Surrogate-model predictions

surrogate r2SCAN+rVV10 gives hexagonal Al₅C₃N(0001) covered by cubic CdTe(111)B a work per unit area to separate the interface into two free surfaces of 0.53 J m-2.

surrogate r2SCAN+rVV10 gives trigonal ZrS₂(0001) covered by orthorhombic Ag₃PS₄(010) a work per unit area to separate the interface into two free surfaces of 0.31 J m-2.

surrogate r2SCAN+rVV10 gives Im-3m Mo(110) on Cmcm Pd3Te2(021) a work per unit area to separate the interface into two free surfaces of 3.3 J m-2.

surrogate r2SCAN+rVV10 predicts that tetragonal Cu₂ZnSiTe₄(001) covered by monoclinic CuAl(001) (remark: this method failed a lab check: work of separation) has a work per unit area to separate the interface into two free surfaces of 1.45 J m-2.

surrogate r2SCAN+rVV10 predicts that orthorhombic CuSe₂(010) covered by cubic V₃Sn(100) has a work per unit area to separate the interface into two free surfaces of 2.89 J m-2.

surrogate r2SCAN+rVV10 predicts that tetragonal Bi₂O₂Te(103) covered by hexagonal YSF(101̄0) has a work per unit area to separate the interface into two free surfaces of 0.55 J m-2.

surrogate r2SCAN+rVV10 gives cubic MgS(100) covered by tetragonal Fe₂B(001) (remark: this method failed a lab check: work of separation) a work per unit area to separate the interface into two free surfaces of 1.56 J m-2.

surrogate r2SCAN+rVV10 gives Cmcm YSi(010) on Pnma Ni2Ge(100) a work per unit area to separate the interface into two free surfaces of 3.05 J m-2.

surrogate r2SCAN+rVV10 gives orthorhombic Pd₃S(111) covered by cubic ThN(111) a work per unit area to separate the interface into two free surfaces of 4.36 J m-2.

surrogate r2SCAN+rVV10 gives Fm-3m Xe(111) on Pnma GeS(100) a work per unit area to separate the interface into two free surfaces of 0.2 J m-2.

surrogate r2SCAN+rVV10 gives P-6m2 ZrTe(11-20) on R-3m RbDyS2(11-20) (remark: this method failed a lab check: work of separation) a work per unit area to separate the interface into two free surfaces of 0.96 J m-2.

surrogate r2SCAN+rVV10 gives cubic ScPd₃(110) covered by hexagonal WN(101̄0) a work per unit area to separate the interface into two free surfaces of 2.39 J m-2.

surrogate r2SCAN+rVV10 gives Fm-3m ZrB12(100) on P-6m2 ZrTe(10-10) a work per unit area to separate the interface into two free surfaces of 0.85 J m-2.

surrogate r2SCAN+rVV10 predicts that trigonal Sm₂O₂Se(011̄1) covered by cubic ErMg(100) (remark: this method failed a lab check: work of separation) has a work per unit area to separate the interface into two free surfaces of 2.49 J m-2.

surrogate r2SCAN+rVV10 gives cubic HoTl(110) covered by tetragonal Hf₅Te₄(100) a work per unit area to separate the interface into two free surfaces of 1.23 J m-2.

surrogate r2SCAN+rVV10 gives cubic Ag₂MoO₄(111) covered by rhombohedral CrBr₃(0001) a work per unit area to separate the interface into two free surfaces of 0.28 J m-2.

surrogate r2SCAN+rVV10 gives hexagonal YCu₅(0001) covered by hexagonal Tl(0001) a work per unit area to separate the interface into two free surfaces of 1.79 J m-2.

surrogate r2SCAN+rVV10 predicts that tetragonal Cu₂CdSnTe₄(103) covered by tetragonal FePd(101) (remark: this method failed a lab check: work of separation) has a work per unit area to separate the interface into two free surfaces of 1.78 J m-2.

surrogate r2SCAN+rVV10 gives Fd-3m HfW2(111) on P63/mmc Ti2InN(0001) a work per unit area to separate the interface into two free surfaces of 6.03 J m-2.

surrogate r2SCAN+rVV10 predicts that P-6m2 WC(10-10) on Pnnm FeP2(101) (remark: this method failed a lab check: work of separation) has a work per unit area to separate the interface into two free surfaces of 3.49 J m-2.

surrogate r2SCAN+rVV10 gives R-3c Al6Ge5(10-11) on Pnma SrY2O4(100) a work per unit area to separate the interface into two free surfaces of 1.43 J m-2.

surrogate r2SCAN+rVV10 predicts that cubic Rh(100) covered by tetragonal MnPt(001) has a work per unit area to separate the interface into two free surfaces of 5.03 J m-2.

surrogate r2SCAN+rVV10 predicts that orthorhombic CaPtO₃(110) covered by hexagonal Ti₅Si₃(101̄0) (remark: this method failed a lab check: work of separation) has a work per unit area to separate the interface into two free surfaces of 5.93 J m-2.

surrogate r2SCAN+rVV10 gives tetragonal TiAl(101) covered by hexagonal Dy(0001) a work per unit area to separate the interface into two free surfaces of 2.74 J m-2.